Output of a DFT surrogate for possibly hypothetical materials (not simulated directly).

compound & symmetry & system & functional & remark & result \\
\hline
monoclinic Al$_8$Mn$_2$Li & P2$_1$/c, #14 & - & ML-PBEsol & - & estimated energy gap 0.0 eV \\
BeO(11$\bar{2}$0) with an Y(0001) overlayer & - & - & ML-r2SCAN+rVV10 with HSE06 band edges & - & n-type SBH 4.1 eV \\
hexagonal K$_7$AsSe$_2$ & P6$_3$/mmc, #194 & - & ML-HSE06+D3 & - & estimated energy gap 1.1 eV \\
1L-ZrNCl/Re(0001) interface & - & - & ML-r2SCAN+rVV10 & - & unrelaxed W$_{sep}$ 0.5 J m⁻² \\
NbRu(111) [P4/mmm] on top of BaO$_2$(001) [I4/mmm] & - & - & ML-r2SCAN+rVV10 with HSE06 band edges & this method failed a lab check & n-type SBH 2.3 eV \\
orthorhombic MgC$_4$Br$_3$N$_3$O$_6$ & Pnma, #62 & - & ML-r2SCAN+rVV10 & - & electron band mass 8 mₑ \\
tetragonal Ta$_2$AuGaO$_8$ & P$\bar{4}$2$_1$m, #113 & (110) slab & ML-r2SCAN & - & ionisation energy 7.5 eV \\
monoclinic WTiCoNaO$_6$ & P2$_1$, #4 & - & ML-r2SCAN, quasi-harmonic to first order & - & r²SCAN orientation-averaged coefficient of linear thermal expansion at room temperature 9 ×10⁻⁶ K⁻¹ \\